Estimates, from a fitted model

ML-estimated highest phonon frequency [THz]
CaH2CIO3: 96.8
Sr2CaAl2N4: 22.7
Tl2ZnSnS4: 10.8
KSi2P2: 16.7
CdSi0.7Ge0.3As2: 12.0
Tb2Se2S: 8.00
BaLa2Ta2O9: 25.4
FeZn(CoO2)4: 20.6
K2Mn3Zn3Te4S6: 10.3
PrOF: 13.2
Ni(HSeO4)2 (P21/c): 53.7
BTe: 31.2
Ca2BePd6O9: 22.0
Bi0.1Sb1.9Te3: 4.85
Rb2AgCl3: 5.41
Ba4Lu2Ta2Sb2O17: 25.1
Zn3Cu8Mo2F30: 21.3
cubic GdZn3 (Pm-3m, no. 221): 5.77
CdGeSe3: 9.17
HgInC4Sb4 (Pbcm): 31.2
NdVSe4: 9.59
AlV3O9: 31.4
hexagonal Ba3CoN3 (P63/m, no. 176): 24.7
FeO4Se: 28.1